Approximate values from a learned model:

Cm AlGa3N4(010) [wurtzite (11-20)] on Fm-3m ZrO2(111) by ML-r2SCAN+rVV10 (remark: this method failed a lab check) => work of separation (WoS) 1.72 J/m²
NaCl-type KI (100)/tetragonal Ta$_{2}$Si (211) junction by ML-r2SCAN+rVV10 (remark: this method failed a lab check) => work of separation (WoS) 0.66 J/m²
tetragonal PdSe (110)/fcc Cu (100) junction, fit 3 by ML-r2SCAN+rVV10 (remark: this method failed a lab check) => work of separation (WoS) 1.92 J/m²
cuprite Cu$_{2}$O (110)/orthorhombic LaYO$_{3}$ (100) junction by ML-r2SCAN+rVV10 (remark: this method failed a lab check) => work of separation (WoS) 1.70 J/m²
TaN (10-10) [P-6m2]/rutile-type CoF$_{2}$ (110) junction by ML-r2SCAN+rVV10 (remark: this method failed a lab check) => work of separation (WoS) 1.14 J/m²
cubic GaP (111)B/corundum-type Mg$_{4}$Nb$_{2}$O$_{9}$ (0001) junction, fit 2 by ML-r2SCAN+rVV10 (remark: this method failed a lab check) => work of separation (WoS) 1.27 J/m²
P4/nmm NdOBr(001) on R-3m Bi2GeTe4(0001) by ML-r2SCAN+rVV10 (remark: this method failed a lab check) => work of separation (WoS) 0.22 J/m²
tetragonal MoSi$_{2}$ (101)/B3 AlSb (100) junction by ML-r2SCAN+rVV10 (remark: this method failed a lab check) => work of separation (WoS) 1.84 J/m²
P-4m2 AlInAs2(112) [zincblende (110)] on I4/mcm CuAl2(101) by ML-r2SCAN+rVV10 (remark: this method failed a lab check) => work of separation (WoS) 1.41 J/m²
hexagonal CdSe (11-20)/cubic GaAs (100) junction, fit 2 by ML-r2SCAN+rVV10 (remark: this method failed a lab check) => work of separation (WoS) 0.82 J/m²
Pbam Bi2Al4O9(010) on Pnma MoO3(100) by ML-r2SCAN+rVV10 (remark: this method failed a lab check) => work of separation (WoS) 0.14 J/m²
orthorhombic Zr$_{3}$AlN (010)/scheelite HfGeO$_{4}$ (112) junction by ML-r2SCAN+rVV10 (remark: this method failed a lab check) => work of separation (WoS) 3.69 J/m²
face-centered cubic Pd (110)/tetragonal BaTiO$_{3}$ (100) junction by ML-r2SCAN+rVV10 (remark: this method failed a lab check) => work of separation (WoS) 1.71 J/m²
Cmcm FeAl6(100) on Fm-3m LaP(100) by ML-r2SCAN+rVV10 (remark: this method failed a lab check) => work of separation (WoS) 1.48 J/m²
trigonal La$_{2}$O$_{2}$Se (01-11)/cubic Ca$_{3}$BiN (100) junction by ML-r2SCAN+rVV10 (remark: this method failed a lab check) => work of separation (WoS) 0.87 J/m²
face-centered cubic Al (100)/tetragonal CuGaSe$_{2}$ (110) junction by ML-r2SCAN+rVV10 (remark: this method failed a lab check) => work of separation (WoS) 0.86 J/m²
rhombohedral YI$_{3}$ (0001)/tetragonal BaSe$_{3}$ (001) junction by ML-r2SCAN+rVV10 (remark: this method failed a lab check) => work of separation (WoS) 0.16 J/m²
orthorhombic Cu$_{3}$Sn (100)/rhombohedral KTbS$_{2}$ (10-14) junction by ML-r2SCAN+rVV10 (remark: this method failed a lab check) => work of separation (WoS) 0.68 J/m²
hexagonal Ru (0001)/rhombohedral Ge$_{4}$As$_{2}$Te$_{7}$ (0001) junction by ML-r2SCAN+rVV10 (remark: this method failed a lab check) => work of separation (WoS) 1.97 J/m²
tetragonal MgF$_{2}$ (100)/SiO$_{2}$ (001) [P4$_{1}$2$_{1}$2] junction by ML-r2SCAN+rVV10 (remark: this method failed a lab check) => work of separation (WoS) 1.87 J/m²
R3c LiNbO3(11-20) on I4/mcm Pt3Ge(101) by ML-r2SCAN+rVV10 (remark: this method failed a lab check) => work of separation (WoS) 1.36 J/m²
bct In (101)/tetragonal NbP (001) junction by ML-r2SCAN+rVV10 (remark: this method failed a lab check) => work of separation (WoS) 2.98 J/m²
monoclinic AlWO$_{4}$ (20-1)/cubic LuNiSb (110) junction by ML-r2SCAN+rVV10 (remark: this method failed a lab check) => work of separation (WoS) 1.51 J/m²
hexagonal Mg (0001)/tetragonal TiH$_{2}$ (101) junction by ML-r2SCAN+rVV10 (remark: this method failed a lab check) => work of separation (WoS) 1.43 J/m²
orthorhombic NiGe (101)/tetragonal BaAu$_{2}$O$_{4}$ (110) junction by ML-r2SCAN+rVV10 (remark: this method failed a lab check) => work of separation (WoS) 2.78 J/m²
trigonal SnS$_{2}$ (0001)/cubic GaAs (110) junction by ML-r2SCAN+rVV10 (remark: this method failed a lab check) => work of separation (WoS) 0.22 J/m²
monoclinic ZnV$_{2}$O$_{6}$ (001)/orthorhombic P (010) junction by ML-r2SCAN+rVV10 (remark: this method failed a lab check) => work of separation (WoS) 0.34 J/m²
R32 Ni3Se2(10-11) on Fd-3m Si(111), fit 2 by ML-r2SCAN+rVV10 (remark: this method failed a lab check) => work of separation (WoS) 1.87 J/m²
hexagonal AlN (10-10)/hexagonal perovskite Ba$_{5}$Ta$_{4}$O$_{15}$ (0001) junction by ML-r2SCAN+rVV10 (remark: this method failed a lab check) => work of separation (WoS) 1.19 J/m²
Pm-3m ScAl3(111) on Pmn21 Cu3PSe4(010), fit 2 by ML-r2SCAN+rVV10 (remark: this method failed a lab check) => work of separation (WoS) 1.37 J/m²
fcc Ni (111)/tetragonal CuAl$_{2}$ (101) junction, fit 2 by ML-r2SCAN+rVV10 (remark: this method failed a lab check) => work of separation (WoS) 3.94 J/m²
cubic Y$_{2}$O$_{3}$ (110)/orthorhombic GdScO$_{3}$ (001) junction by ML-r2SCAN+rVV10 (remark: this method failed a lab check) => work of separation (WoS) 1.91 J/m²